All results below come from a machine-learned surrogate that estimates what the named method would give; none is a calculation or measurement. Some random noise has been added.

In the case of the 1NN complex of S substituting for Ge with a single Li interstitial in SiGe, the pair binding energy (neutral charge states, negative if unbound) from ML-estimated HSE06 is 0.81 eV.
The predicted interfacial work of separation for Sc-ended ScB2(0001) (aluminium diboride structure) coated with Bi(0001), with N at a dose of 9.9e14 cm^-2 at the boundary (remark: this method has passed no lab check, and failed one on pairs that react), using ML-estimated r2SCAN+rVV10, is about 1.0 J/m².
The ML-estimated HSE06 data give the cluster binding energy (isolated neutral vacancy and dopants minus the neutral cluster) for a cluster of one Ga and two S substituted next to a vacancy in germanium as 5.2 eV.
In ML-estimated HSE06, the defect-pair binding energy associated with InP (F-43m) with the Ru_In substitutional defect sitting right next to the Zr-on-In substitution (remark: all defects neutral) is 0.2 eV.
For reference, the ML-estimated r2SCAN segregation energy per dopant atom for a single W interstitial at the interface between Pd2Si (Fe2P type) and Ge(111) (remark: an idealized interface) is about -2.68 eV.
The ML-estimated HSE06 value of the pair binding energy for the V_Si defect adjacent to Sr occupying one Si site in silicon (remark: all defects neutral) is about 3.2 eV.
In ML-estimated r2SCAN, the dopant segregation energy (best interface site relative to the semiconductor interior, negative if the interface is preferred) associated with an extra Ag atom between lattice sites at an interface site in the RhTe2 (relaxed from COD 1538719)/Ge(110) stack (remark: an idealized interface) is -2.1 eV.
We report the ML-estimated HSE06 binding energy (drop in energy from two distant neutral defects to one neutral pair) for a pair of adjacent defects in SiGe, ordered as zinc blende (the real alloy is random) comprising the Ba_Si substitutional defect and Ba on the Si sublattice as 1.5 eV.
